Surrogate-model predictions

LaCd(110) (Pm-3m) on a ScNiBi(110) (F-43m) substrate was studied in estimated r2SCAN+rVV10 (remark: this method failed a lab check: work of separation), where its work of separation equals 1.93 J m-2.
Within estimated r2SCAN+rVV10, Y3TaO7(110) (C222_1) on a RbHoS2(10-14) (R-3m) substrate is found to have a work of separation of 0.85 J m-2.
Within estimated r2SCAN+rVV10, HfO2(110) (Pca2_1) on an AlF3(10-14) (R-3c) substrate is found to have a work of separation of 2.23 J m-2.
Within estimated r2SCAN+rVV10, CuPd(110) on TiO2(001) (anatase structure) (remark: this method failed a lab check: a work of adhesion's change between two substrates) is found to have a work of separation of 1.18 J m-2.
P4/nmm AgLaOS(001) on Fd-3m MgAl2O4(100) was studied in estimated r2SCAN+rVV10, where its work of separation equals 1.3 J m-2.
Within estimated r2SCAN+rVV10, WC(10-11) (P-6m2) on a W2B(101) (I4/mcm) substrate is found to have a work of separation of 6.1 J m-2.
Within estimated r2SCAN+rVV10, Pt3Si(110) (C2/m) on a MoS2(0001) (R3m) substrate (remark: this method failed a lab check: work of separation) is found to have a work of separation of 1.3 J m-2.
Fe3O4(100) (Fd-3m) on a SrNbO3(010) (Pnma) substrate was studied in estimated r2SCAN+rVV10, where its work of separation equals 2.74 J m-2.
Within estimated r2SCAN+rVV10, MoP(10-10) (P-6m2) on a PtO2(110) (Pnnm) substrate (remark: this method failed a lab check: work of separation) is found to have a work of separation of 3.1 J m-2.
Within estimated r2SCAN+rVV10, SrSb2O6(11-20) (P-31m) on a La4Ti3O12(0001) (R-3) substrate is found to have a work of separation of 1.38 J m-2.
Within estimated r2SCAN+rVV10, TaN(11-20) (P-62m) on a Ga2O3(100) (C2/m) substrate (remark: this method failed a lab check: work of separation) is found to have a work of separation of 1.42 J m-2.
Within estimated r2SCAN+rVV10, Co(111) (Fm-3m) on a CaHI(001) (P4/nmm) substrate (remark: this method failed a lab check: work of separation) is found to have a work of separation of 0.33 J m-2.
Within estimated r2SCAN+rVV10, Fm-3m YP(100) on Im-3m K(100) is found to have a work of separation of 0.44 J m-2.
Within estimated r2SCAN+rVV10, CuMnAs(100) (P4/nmm) on a Sn(110) (I4_1/amd) substrate is found to have a work of separation of 1.56 J m-2.
Pm-3m NbIr3(111) on P-31m Ta2N(0001) was studied in estimated r2SCAN+rVV10, where its work of separation equals 6.08 J m-2.
Ni(111)/NbSi2(11−21) (C40 structure) was studied in estimated r2SCAN+rVV10 (remark: this method has passed no lab check, and failed one on pairs that react), where its work of separation equals 4.41 J m-2.
Ga4GeO8(20-1) (C2/m) on a Bi2Te3(0001) (R-3m) substrate was studied in estimated r2SCAN+rVV10, where its work of separation equals 0.3 J m-2.
Sc2O2S(0001) (P6_3/mmc) on a NaBr(100) (Fm-3m) substrate was studied in estimated r2SCAN+rVV10, where its work of separation equals 0.26 J m-2.
In(101)/CoSi2(111) (fluorite structure) was studied in estimated r2SCAN+rVV10 (remark: this method has passed no lab check, and failed one on pairs that react), where its work of separation equals 1.83 J m-2.
Within estimated r2SCAN+rVV10, CaO2(001) (I4/mmm) on a KInTe2(110) (I4/mcm) substrate is found to have a work of separation of 0.53 J m-2.
Within estimated r2SCAN+rVV10, Fm-3m PaN(111) on Fm-3m Al(111) is found to have a work of separation of 3.02 J m-2.
Fm-3m LaH2(110) on Pm-3n W(110) was studied in estimated r2SCAN+rVV10, where its work of separation equals 2.22 J m-2.
Within estimated r2SCAN+rVV10, Re(0001)/HfN(001) (rock salt structure) (remark: this method has passed no lab check, and failed one on pairs that react) is found to have a work of separation of 3.49 J m-2.
Within estimated r2SCAN+rVV10, Y2BiO2(001) (I4/mmm) on a TaB2(10-11) (P6/mmm) substrate is found to have a work of separation of 2.4 J m-2.